Estimated by a model fitted to DFT

Q: What does ML-r2SCAN+rVV10 give for Ccce AuSn4(001) on Pnma HfSi(001)?
A: The ideal work of separation is 1.8 J m⁻².

Task: estimate the ML-r2SCAN+rVV10 result for the orthorhombic BiTaO4 (010)/orthorhombic BaSiN2 (010) interface.
Answer: ideal work of separation 0.58 J m⁻²

Task: estimate the ML-r2SCAN+rVV10 result for the cubic ZrMo2 (111)/rhombohedral TlBiTe2 (0001) interface (remark: this method failed a lab check: work of separation).
Answer: ideal work of separation 1.7 J m⁻²

Task: estimate the ML-r2SCAN+rVV10 result for P-3m1 CaZn2As2(0001) on P212121 ZnO2H2(001).
Answer: ideal work of separation 0.91 J m⁻²

Task: estimate the ML-r2SCAN+rVV10 result for Pnnm NiSb2(110) on P6/mmm ZrB2(11-20).
Answer: ideal work of separation 3.08 J m⁻²

Q: What does ML-r2SCAN+rVV10 give for the cubic NbN (100)/cubic ZnTe (100) interface (remark: this method failed a lab check: work of separation)?
A: The ideal work of separation is 0.99 J m⁻².

Q: What does ML-r2SCAN+rVV10 give for the monoclinic MoTe2 (001)/hexagonal TaB2 (10-11) interface?
A: The ideal work of separation is 0.57 J m⁻².

Task: estimate the ML-r2SCAN+rVV10 result for the rhombohedral Bi (01-15)/tetragonal Y2BiO2 (103) interface.
Answer: ideal work of separation 0.65 J m⁻²

Task: estimate the ML-r2SCAN+rVV10 result for P-6m2 MoP(10-11) on Fd-3m LaRu2(111).
Answer: ideal work of separation 2.79 J m⁻²

Q: What does ML-r2SCAN+rVV10 give for La(001) on BaSO4(100) (baryte structure) (remark: this method failed a lab check: a work of adhesion's change between two substrates)?
A: The ideal work of separation is 0.92 J m⁻².

Task: estimate the ML-r2SCAN+rVV10 result for the tetragonal Mo5Si3 (101)/monoclinic NbSb2 (10-1) interface.
Answer: ideal work of separation 2.31 J m⁻²

Q: What does ML-r2SCAN+rVV10 give for Pnma ZrGe(010) on P6/mmm NbAu2(10-11)?
A: The ideal work of separation is 3.02 J m⁻².

Q: What does ML-r2SCAN+rVV10 give for Fm-3m Co2MnSn(111) on C2/m AlNbO4(001) (remark: this method failed a lab check: work of separation)?
A: The ideal work of separation is 1.21 J m⁻².

Task: estimate the ML-r2SCAN+rVV10 result for the hexagonal Mo2GaC (0001)/cubic Rh2P (100) interface.
Answer: ideal work of separation 5.51 J m⁻²

Q: What does ML-r2SCAN+rVV10 give for Ta(110) on YVO4(100) (zircon structure) (remark: this method failed a lab check: a work of adhesion's change between two substrates)?
A: The ideal work of separation is 1.76 J m⁻².

Task: estimate the ML-r2SCAN+rVV10 result for P-4m2 HgCdTe2(100) [zincblende (110)] on P3221 CaIr2P2(10-10).
Answer: ideal work of separation 1.02 J m⁻²

Task: estimate the ML-r2SCAN+rVV10 result for the cubic Ta (110)/tetragonal CuGaSe2 (101) interface (remark: this method failed a lab check: work of separation).
Answer: ideal work of separation 2.48 J m⁻²

Task: estimate the ML-r2SCAN+rVV10 result for the cubic GdSb (100)/cubic YN (100) interface (remark: this method failed a lab check: work of separation).
Answer: ideal work of separation 1.09 J m⁻²

Task: estimate the ML-r2SCAN+rVV10 result for P6/mmm VB2(10-11) on P6/mmm YSi2(11-20).
Answer: ideal work of separation 2.16 J m⁻²

Q: What does ML-r2SCAN+rVV10 give for the cubic Ag2MoO4 (110)/tetragonal HgCdTe2 (100) [zincblende (110)] interface?
A: The ideal work of separation is 0.66 J m⁻².

Task: estimate the ML-r2SCAN+rVV10 result for the orthorhombic Ag3AsS4 (010)/rhombohedral NaLuS2 (0001) interface.
Answer: ideal work of separation 0.42 J m⁻²

Task: estimate the ML-r2SCAN+rVV10 result for the cubic Na (111)/tetragonal AlGaAs2 (100) [zincblende (110)] interface (remark: this method failed a lab check: work of separation).
Answer: ideal work of separation 0.86 J m⁻²

Task: estimate the ML-r2SCAN+rVV10 result for the hexagonal AlN (10-10)/trigonal SrZn2P2 (10-11) interface.
Answer: ideal work of separation 1.02 J m⁻²

Task: estimate the ML-r2SCAN+rVV10 result for Pm-3m LuPd(110) on Cmc21 MoP2(010).
Answer: ideal work of separation 2.35 J m⁻²

Task: estimate the ML-r2SCAN+rVV10 result for the hexagonal Co (0001)/orthorhombic Cd2GeAs4 (100) interface (remark: this method failed a lab check: work of separation).
Answer: ideal work of separation 1.89 J m⁻²

Task: estimate the ML-r2SCAN+rVV10 result for the cubic NdS (100)/tetragonal MoSi2 (110) interface.
Answer: ideal work of separation 1.76 J m⁻²

Task: estimate the ML-r2SCAN+rVV10 result for Fm-3m LaBi(100) on P63/mmc La(0001).
Answer: ideal work of separation 1.51 J m⁻²

Q: What does ML-r2SCAN+rVV10 give for P-3m1 SiTe2(0001) on Fm-3m SrCl2(111) (remark: this method failed a lab check: work of separation)?
A: The ideal work of separation is 0.16 J m⁻².

Q: What does ML-r2SCAN+rVV10 give for the rhombohedral CaPtF6 (01-12)/tetragonal Zr3GeO8 (101) interface?
A: The ideal work of separation is 0.9 J m⁻².

Q: What does ML-r2SCAN+rVV10 give for the cubic ScPt3 (110)/cubic MgPd (110) interface?
A: The ideal work of separation is 3.5 J m⁻².

Q: What does ML-r2SCAN+rVV10 give for the cubic Nb (100)/cubic V (100) interface?
A: The ideal work of separation is 4.31 J m⁻².

Task: estimate the ML-r2SCAN+rVV10 result for the orthorhombic ZnAs (100)/tetragonal WO3 (001) interface.
Answer: ideal work of separation 1.01 J m⁻²